Surrogate-model predictions

According to estimated HSE06, a F_C substitution beside an Al_Si substitution in 4H-SiC in P63mc (remark: shallow levels aren't counted) has a transition level above valence band (+2/0) of 1.56 eV.